Formula & Space group & Theory & RI at 589 nm (polarization ⊥ c) \\
\hline
TlAuI$_{2}$ & R$\bar{3}$m, No. 166 & ML-r²SCAN+rVV10 shifted to the HSE06 gap & 2.36 \\
LiTl2YBr6 & P-3m1 & ML-r²SCAN+rVV10 shifted to the HSE06 gap & 2.04 \\